Calculated results with some random noise added

approximate HSE06 gives aluminum in place of one silicon atom next to a cobalt atom at an interstitial site in silicon a charge-neutral pair binding energy of 1.21 eV.
approximate HSE06 predicts that C on O's site next to Hf on Ga's site in β-Ga2O3 has a pair binding energy at total charge +1 of -0.3 eV.
approximate HSE06 predicts that a nearest-neighbor pair of interstitial H and W replacing an In atom in InGaZnO4 (space group P2/m) (an ordered alloy) has a binding energy (positive if they attract) (between neutral defects) of -0.06 eV.
approximate HSE06 predicts that the C_O-H_i complex in m-HfO2 (remark: C_O–H_i(+7) may not be converged; the host may rearrange around C_O(+6); C_O(+6) may not be converged) has an energy released by the reaction C_O(+6) + H_i(+1) → C_O–H_i(+7) of -1.54 eV.
approximate HSE06 predicts that F on C's site next to N on C's site in 4H-SiC has an energy released by the reaction F_C(-1) + N_C(+1) → F_C–N_C(0) of 1.48 eV.
approximate HSE06 predicts that the Be_In-Zn_In pair in zinc-blende InP (space group F-43m) (remark: the host may rearrange around Be_In–Zn_In(0)) has a binding energy with pair and constituents neutral of 1.2 eV.
approximate HSE06 gives yttrium on the zirconium site beside a hafnium atom occupying a zirconium site in monoclinic ZrO2 an energy gain upon Hf_Zr(0) + Y_Zr(0) → Hf_Zr–Y_Zr(0) of -0.03 eV.
approximate HSE06 predicts that Ti on Hf's site next to interstitial H in HfZrO4 (space group Pc) (an ordered alloy) has a binding energy (positive if they attract) (Ti_Hf(-1) + H_i(-1) → Ti_Hf–H_i(-2)) of 0.08 eV.
approximate HSE06 predicts that a complex of As in place of one C atom and a C vacancy in diamond has a binding energy for E_F pinned at mid-gap of 8.5 eV.
approximate HSE06 predicts that a complex of Li at a site normally held by Ga and C occupying one N site at nearest-neighbour separation in wurtzite GaN (remark: C_N–Li_Ga can rearrange into a lower defect) has a charge-conserving binding energy for C_N(-1) + Li_Ga(-1) → C_N–Li_Ga(-2) of 0.27 eV.
approximate HSE06 predicts that a vacancy of N next to interstitial H in beta-Si3N4 has a stabilization energy of the pair in v_N(-2) + H_i(-1) → v_N–H_i(-3) of 1.1 eV.
approximate HSE06 gives a nearest-neighbor pair of a Si_Al substitution and a N atom occupying an O site in α-Al2O3 (space group R-3c) a binding energy (positive if they attract) (N_O(+1) + Si_Al(+1) → N_O–Si_Al(+2)) of -0.19 eV.
approximate HSE06 predicts that a V_N vacancy paired with interstitial H in wurtzite AlN has a binding energy at E_F = the conduction band's bottom of 0.44 eV.
approximate HSE06 gives one Si atom in place of a host B atom as a nearest neighbour of the Si_B substitutional defect in cubic BN a binding energy of the 0 complex of 1.98 eV.
approximate HSE06 predicts that the first-neighbour pair formed by the Li_Zn substitutional defect and substitutional S on the O site in B4 ZnO (remark: Li_Zn probably holds its hole too weakly here; the host may rearrange around S_O(+2)) has a binding energy (positive if they attract) (Li_Zn(-1) + S_O(+2) → Li_Zn–S_O(+1)) of 1.69 eV.